Estimated by a model fitted to DFT

| Compound | Theory | Remark | Result |
|---|---|---|---|
| P42/mnm TiO2(100) on R-3m KLaTe2(10-11) | ML-r2SCAN+rVV10 | - | work of separation (WoS) 0.6 J/m^2 |
| film of cubic NbN(100) on cubic LaAlO3(110) | ML-r2SCAN+rVV10 | this method failed a lab check: work of separation | work of separation (WoS) 1.8 J/m^2 |
| film of tetragonal Sm2O2Te(102) on tetragonal La2O2Te(102) | ML-r2SCAN+rVV10 | - | work of separation (WoS) 1.5 J/m^2 |
| film of cubic VN(100) on orthorhombic KNbO3(100) | ML-r2SCAN+rVV10 | this method failed a lab check: work of separation | work of separation (WoS) 0.5 J/m^2 |
| film of tetragonal Sn(101) on orthorhombic YAlO3(001) | ML-r2SCAN+rVV10 | this method failed a lab check: work of separation | work of separation (WoS) 0.7 J/m^2 |
| film of cubic Ta(110) on hexagonal Be(0001) | ML-r2SCAN+rVV10 | - | work of separation (WoS) 4.3 J/m^2 |
| film of tetragonal Nb5Te4(100) on cubic YIr2(110) | ML-r2SCAN+rVV10 | - | work of separation (WoS) 1.6 J/m^2 |
| film of trigonal Ti2O(0001) on cubic VRh3(111) | ML-r2SCAN+rVV10 | - | work of separation (WoS) 5.6 J/m^2 |
| film of orthorhombic TlI(010) on hexagonal MoTe2(0001) | ML-r2SCAN+rVV10 | - | work of separation (WoS) 0.3 J/m^2 |
| film of cubic YP(100) on cubic Al(100) | ML-r2SCAN+rVV10 | - | work of separation (WoS) 1.1 J/m^2 |
| CuZn(110) on ZrO2(100) (polar orthorhombic hafnia structure) | ML-r2SCAN+rVV10 | this method failed a lab check: a work of adhesion's change between two substrates | interfacial cleavage energy 1 J/m^2 |
| film of tetragonal AlInAs2(100) [zincblende (110)] on rhombohedral B6As(10-11) | ML-r2SCAN+rVV10 | - | work of separation (WoS) 2 J/m^2 |